Approximate values from a learned model (not first-principles results)

- CrZn2O5 (C2): ML-DFT-r2SCAN estimated direct band gap with SOC 1.52 eV
- La2Th2O5S2 (I4/mmm): ML-DFT-HSE06 estimated direct band gap with SOC 3.54 eV
- Na2KRbH4 (P21): ML-DFT-HSE06 estimated direct band gap with SOC 4.43 eV
- GaAl5ScAs3S6 (P1): ML-DFT-HSE06 estimated direct band gap with SOC 2.76 eV
- KCs2SbCl6 (Fm-3m): ML-r2SCAN+rVV10 estimated direct band gap with SOC 3.51 eV
- HfGeO4 (I-4m2): ML-DFT-HSE06 estimated direct band gap with SOC 6.12 eV
- ZnH22C20N4O8 (P-4): ML-DFT-HSE06 estimated direct band gap with SOC 4.47 eV
- NaCaLuF6 (P312): ML-DFT-HSE06 estimated direct band gap with SOC 8.82 eV
- ScAuGeS3 (Cmcm): ML-DFT-r2SCAN estimated direct band gap with SOC 1.05 eV
- C46H26Cl6 (P-1): ML-DFT-HSE06 estimated direct band gap with SOC 2.50 eV
- Cr2Ca6K6TeO18 (P-1): ML-DFT-HSE06 estimated direct band gap with SOC 3.30 eV
- Pb2O3 (C2/m): ML-r2SCAN+U estimated direct band gap with SOC 1.32 eV
- PtAg2I6 (P-31m): ML-DFT-HSE06 estimated direct band gap with SOC 1.36 eV
- Cu2C3N3H5I2 (P-1): ML-DFT-HSE06 estimated direct band gap with SOC 3.23 eV
- SnThCuS4 (Imma): ML-DFT-HSE06 estimated direct band gap with SOC 1.07 eV
- Cd2Ge6TeSe7 (P21/c): ML-GW (G0W0@r2SCAN) estimated direct band gap with SOC 1.40 eV
- Ho3RbTe5 (Pnma): ML-DFT-HSE06 (remark: 4f levels left out) estimated direct band gap with SOC 1.22 eV
- Tl2CsBTe3 (P21/m): ML-r2SCAN+rVV10 estimated direct band gap with SOC 1.05 eV
- CaThP2O8 (C2/c): ML-DFT-r2SCAN estimated direct band gap with SOC 5.44 eV
- Na3LiNdTlB2Cl14 (Pc): ML-DFT-HSE06 (remark: 4f levels left out) estimated direct band gap with SOC 5.57 eV
- Ca3GeSe3S (R3m): ML-r2SCAN+rVV10 estimated direct band gap with SOC 1.30 eV
- LiAlSi (F-43m): ML-DFT-HSE06 estimated direct band gap with SOC 1.69 eV
- Rb4Cs4I5Br3 (R-3m): ML-DFT-HSE06 estimated direct band gap with SOC 4.67 eV
- KNaHgS2 (I-4m2): ML-DFT-HSE06 estimated direct band gap with SOC 1.71 eV